Estimates for ideal, clean interfaces

## NiAs(10-11) (P63/mmc)/GaAs(100) (F-43m) interface
ML-predicted r²SCAN+rVV10 results
remark: this method failed a lab check: work of separation
ideal work of separation: 1.76 J/m^2